Within ML-r²SCAN, BeTi4N2 in Cmcm is found to have a bulk modulus of 197 GPa.